The numbers that follow are not calculations or measurements: all are machine-learned estimates of what the specified method would give. Some random noise has been added.

In the estimated HSE06 description of zinc-blende GaP in which a vacant Ga site has captured one Sc atom in an interstitial position, the pair binding energy (neutral charge states, negative if unbound) is 5.20 eV.
Question: For H on the O sublattice immediately neighbouring Y at a site normally held by Ga in Ga2O3 (C2/m) (remark: all defects neutral), what is the defect-defect binding energy in estimated HSE06? Answer: 0.1 eV.
For an interface holding 9.0 S atoms per square nanometre between Bi(0001) and Ti-ended Ti2AlN(0001) (211 MAX structure) (remark: this method has passed no lab check, and failed one on pairs that react), the impurity-modified work of separation expected from estimated r2SCAN+rVV10 is 0.5 J/m².
Within estimated HSE06, the defect-pair binding energy for the nearest-neighbour configuration of P at a site normally held by Hf and Mg at a site normally held by Hf in hafnon, HfSiO4 (remark: all defects neutral) comes to about 5.9 eV.
We report the estimated r2SCAN segregation energy (final minus initial energy as the dopant leaves the semiconductor interior for the best interface site) for the Fe interstitial at the buried interface of VGe2 (CrSi2 type)-covered Si(110) (remark: an idealized interface) as about -2.6 eV.
Turning to TaN-ended Ta2N(10-11) (ε-Fe2N structure) coated with W(110), with 4.2 atoms/nm² of Zr at the boundary (remark: this method has passed no lab check, and failed one on pairs that react), the estimated r2SCAN+rVV10 relaxed work of adhesion amounts to about 3.8 J/m2.
Next is the B_i defect and Pt at an interstitial site on neighbouring sites in BeO (P63mc), where estimated HSE06 puts the binding energy (cost of moving the two defects far apart, all species neutral) at 2.0 eV.
Our estimated r2SCAN estimate of the dopant segregation energy for N at an interstitial site at the interface of YPt3 on Ge(111) (remark: an idealized interface) is -2.0 eV.
The estimated HSE06 defect binding energy (pair and separate parts all uncharged, positive means bound) for HfSiO4 (I41/amd) containing the V_Si defect and an extra Na atom between lattice sites as nearest neighbours is about 6.74 eV.
For an extra Pd atom between lattice sites at the interface between Re (hcp) and Ge(001) (remark: an idealized interface), the estimated r2SCAN segregation energy (dopant energy at the best interface site minus that inside the semiconductor) is about -1.8 eV.
As for the nearest-neighbour pair of Cr on the Be sublattice and Zr substituting for Be in wurtzite BeO, the complex binding energy (sum of the two neutral formation energies minus that of the neutral pair) with estimated HSE06 comes out at 0.2 eV.
What does estimated HSE06 give for the binding energy (cost of moving the two defects far apart, all species neutral) of an interstitial Cl atom and one Mn atom in an interstitial position in adjacent positions in the MgO lattice? 7.13 eV.
